Calculated results with some random noise added

* baddeleyite-type HfO2, 1NN complex of Nb on the Hf sublattice with Ba on the Hf sublattice: approximate HSE06 (remark: the host may rearrange around Ba_Hf(0)) binding energy for all-neutral constituents 2.83 eV